Predictions of a model fitted to DFT

CaPtF$_{6}$ (P$\bar{3}$1c, no. 163) / ML-DFT-HSE06 / estimated energy gap 4.90 eV
Cs$_{2}$YSe$_{2}$I (I$\bar{4}$m2, no. 119) / ML-DFT-HSE06 / estimated energy gap 3.46 eV